Within ML-r²SCAN+U, HgMnCl₅ (P2₁/c) is found to have a hole mass of 4.7 m_0.

Within ML-r²SCAN+rVV10, AuMnTe₅ (Cmcm) is found to have a ħω_p of 3.37 eV.

Within ML-DFT-r2SCAN, Co₇₁Nb₁₆Al₁₃ metallic glass (at.%) (remark: a learned potential made the glass) is found to have a formation energy relative to the pure elements of 0.00 eV atom⁻¹.

Within ML-DFT-r2SCAN, a-SiO₂/(Ge,Nb)Ox/a-HfO₂ (Ge:Nb = 50:50 in the interlayer) (remark: a learned potential made the glass; this method failed a lab check; the HfO2 is largely crystalline) is found to have a ΔVT of -0.155 V.

Rb₂Na₃Co₅Ge₅O₂₀ (R3m) was studied in ML-r²SCANh, where its estimated band gap Eg equals 3.25 eV.

Mg₅Be₉Al₆Ir₂₀ (R3̄c) was studied in ML-DFT-r2SCAN, where its estimated band gap Eg equals 0.00 eV.

a-Ga₂₈Ge₁₆P₄₄Se₁₂ (at.%) was studied in ML-r²SCAN with HSE06's shift (remark: a learned potential made the glass; this method failed a lab check), where its estimated Tauc gap equals 1.49 eV.

Within ML-DFT-r2SCAN, a-(SiO₂)₀.₈₁(Y₂O₃)₀.₁₃₇(Ta₂O₅)₀.₀₅₄ (remark: a learned potential made the glass) is found to have an energy of formation (E_form) of -3.11 eV atom⁻¹.

NaAl₃InGa₃O₁₁ (P1̄) was studied in ML-DFT-r2SCAN, where its high-frequency dielectric constant ε∞ equals 3.12.

a-Sc₂O₃–Al₂O₃ (68 mol% Sc₂O₃, 32 mol% Al₂O₃) was studied in an ML model of a learned potential, where its density equals 3.62 g cm⁻³.

Within ML-r²SCAN+rVV10, bilayer LuTe3 (remark: this method failed a lab check) is found to have a separation work of 0.391 J/m^2.

Within ML-r²SCAN+rVV10, orthorhombic Sb₂Se₃(100) with a body-centered tetragonal In(101) overlayer (remark: this method failed a lab check) is found to have an interface separation energy of 0.40 J/m^2.

Within ML-DFT-r2SCAN, RbNa₂(IO₃)₃ (P2₁/c) is found to have a CBM effective mass of 2.46 m_0.

Within ML-DFT-r2SCAN, crystalline NbTiC₂ in contact with ZrO₂ (remark: a learned potential made the glass) is found to have an ideal work of separation with unrelaxed surfaces of 1.67 J/m^2.

the cubic CrN(100)/rock-salt NiO(100) interface was studied in ML-r²SCAN+rVV10 with HSE06 band edges, where its valence band discontinuity ΔEv (positive if higher in CrN) equals 1.41 eV.

Within ML-r²SCAN+rVV10, zinc-blende ZnTe(110) with a cubic PtSn₂(111) overlayer (remark: this method failed a lab check) is found to have an interface separation energy of 0.47 J/m^2.

a-Si₄₆N₂₁C₁₈H₁₅ (density 2.429 g/cm³) was studied in ML-DFT-r2SCAN (remark: a learned potential made the glass), where its εs equals 9.4.

Within ML-DFT-r2SCAN, barium disilicide (P6₂22) (temperature: 300) is found to have an isotopically pure average lattice thermal conductivity at 300 K (r2SCAN, BTE) of 1.87 W/(m·K).

Within ML-DFT-r2SCAN, amorphous Ni62Ga17La21 (remark: a learned potential made the glass; the modulus is about 15% above a fully relaxed glass's) is found to have a tensile modulus of 68 GPa.

Within ML-DFT-HSE06, Eu₂SnMoO₈ (Cmmm) is found to have an estimated band gap Eg of 2.38 eV.

Within ML-r²SCAN+rVV10 with HSE06 band edges, Ge-site vanadium in BeGeSb₂ (I4̄2d) (in the growth environment that most promotes this defect) (remark: further charges may be stable) is found to have a ΔHf (EF = E_VBM + Eg/2) of 1.26 eV.

Within ML-r²SCAN+rVV10 with HSE06 band edges, Sb on Ge's site in GeSe2 (Fdd2) (in the growth that favours it most) (remark: further charges may be stable) is found to have a ΔHf (EF = E_VBM + Eg/2) of 1.04 eV.

Within ML-DFT-r2SCAN, an Ag₃Sb contact to Ga₂AsSb(110) is found to have an interface energy of 0.52 J/m^2.

Within ML-r²SCAN+rVV10 with HSE06 band edges, the hexagonal ZnO(0001)A/spinel MgSc₂S₄(110) interface is found to have a valence band discontinuity ΔEv (positive if higher in ZnO) of -0.79 eV.